Machine-learning estimates, not calculations

TaNi2(112) (I4/mmm) with a Bi3Se4(0001) (R-3m) overlayer | ML-predicted r²SCAN+rVV10 | work of separation: 2.32 J/m²
CrO2(110) (P4_2/mnm) with a W2C(101) (Pbcn) overlayer | ML-predicted r²SCAN+rVV10 | work of separation: 3.13 J/m²
R-3 In6WO12(12-3-1) on P42/mnm ZnF2(110) | ML-predicted r²SCAN+rVV10 | work of separation: 1.12 J/m²
SrTiO3(110) (Pm-3m) with a TiGa3(001) (I4/mmm) overlayer | ML-predicted r²SCAN+rVV10 (remark: this method failed a lab check: work of separation) | work of separation: 1.63 J/m²
LaCuOS(102) (P4/nmm) with an AlGaAs2(001) (P-4m2) [zincblende (100)] overlayer | ML-predicted r²SCAN+rVV10 | work of separation: 0.93 J/m²
SrMoO4(001) (I4_1/a) with a ZnTe(100) (F-43m) overlayer | ML-predicted r²SCAN+rVV10 | work of separation: 0.39 J/m²
TaIr3(100) (Pm-3m) with a Nb4AlC3(0001) (P6_3/mmc) overlayer | ML-predicted r²SCAN+rVV10 | work of separation: 6.23 J/m²
P-6m2 NbN(10-11) on P21/m In6S7(001) | ML-predicted r²SCAN+rVV10 (remark: this method failed a lab check: work of separation) | work of separation: 2.66 J/m²
BaHCl(101) (P4/nmm) with a RhTe(10-10) (P6_3/mmc) overlayer | ML-predicted r²SCAN+rVV10 (remark: this method failed a lab check: work of separation) | work of separation: 0.23 J/m²
WB2(0001) (P6_3/mmc) with a MoSi2(110) (I4/mmm) overlayer | ML-predicted r²SCAN+rVV10 | work of separation: 5.03 J/m²
TbTe(100) (Fm-3m) with a HfB2(10-11) (P6/mmm) overlayer | ML-predicted r²SCAN+rVV10 | work of separation: 1.53 J/m²
InF3(0001) (R-3c) with a MgPdF6(0001) (R-3) overlayer | ML-predicted r²SCAN+rVV10 | work of separation: 0.82 J/m²
TaN(100) (Fm-3m) with an Ag3Sn(001) (Pmmn) overlayer | ML-predicted r²SCAN+rVV10 | work of separation: 1.49 J/m²
In(101) (I4/mmm) with a Sc5Si3(10-10) (P6_3/mcm) overlayer | ML-predicted r²SCAN+rVV10 | work of separation: 2.2 J/m²
InGaAs2(100) (P-4m2) [zincblende (110)] with a LaScO3(001) (Pnma) overlayer | ML-predicted r²SCAN+rVV10 | work of separation: 1.38 J/m²
BAsO4(100) (I-4) with a BaNiF6(11-20) (R-3m) overlayer | ML-predicted r²SCAN+rVV10 | work of separation: 0.09 J/m²
Tl(0001) on ZrSi2(001) (C49 structure) | ML-predicted r²SCAN+rVV10 (remark: this method has passed no lab check, and failed one on pairs that react) | work of separation: 1.23 J/m²
Ag2SO4(011) (Fddd) with a Sn(100) (I4_1/amd) overlayer | ML-predicted r²SCAN+rVV10 (remark: this method failed a lab check: work of separation) | work of separation: 0.89 J/m²
V3Sb(100) (Pm-3n) with a Rh(111) (Fm-3m) overlayer | ML-predicted r²SCAN+rVV10 | work of separation: 4.67 J/m²
HfRu(110) (Pm-3m) with a ZrSi2(021) (Cmcm) overlayer | ML-predicted r²SCAN+rVV10 | work of separation: 3.64 J/m²
Ag2O3(010) (Fdd2) with a Ge2As2Te5(0001) (P-3m1) overlayer | ML-predicted r²SCAN+rVV10 | work of separation: 2.8 J/m²
Pnma IrGe(001) on Pmmn Cu3Sn(100) | ML-predicted r²SCAN+rVV10 | work of separation: 2.45 J/m²
NdAlO3(10-11) (R-3c) with an InSe(0001) (P6_3/mmc) overlayer | ML-predicted r²SCAN+rVV10 | work of separation: 0.35 J/m²
P4/nmm ZrS(001) on Fm-3m HfC(100) | ML-predicted r²SCAN+rVV10 | work of separation: 1.01 J/m²